# Learned estimates of DFT results (not calculations)

When Sc4B9H20C3 [P2/m] is calculated with ML-DFT-r2SCAN, the elastic modulus is 55 GPa. We ran ML-r²SCAN+rVV10 on Fm-3m ZrC(100) on Fd-3m YRh2(110) and found that its contact potential difference Φ(film) − Φ(substrate) is -0.15 eV. When Sr4Ag2Zn [R-3m] is calculated with ML-DFT-r2SCAN, the theoretical density is 4.43 g/cc. We ran ML-DFT-r2SCAN on CdFePa2O8 [I-4] and found that its vibrational free energy at 1000 K is -264 meV/atom. When Ta2Zn4C5 [R-3m] is calculated with ML-DFT-r2SCAN, the S-wave velocity VS is 3.33 km s⁻¹. We ran ML-r²SCAN+rVV10 on La2Y3PuTe6 [C2/m] and found that its reflectance at the dip is 14.2 %. When Cd2TbInSe4 [P2/m] is calculated with ML-r²SCAN+rVV10, the zero-point energy correction is 18.7 meV/atom. We ran ML-r²SCAN+rVV10 on Pt(001) on NbN(001) (rock salt structure) and found that its equilibrium interfacial distance d0 is 2.10 Å.